Machine-learning estimates, not calculations

estimated HSE06 run on HfSiO4 (I41/amd), Cd_Si-Y_Hf complex (remark: shallow levels aren't counted) finished: thermodynamic charge transition level (+1/0) from the valence band = 0.36 eV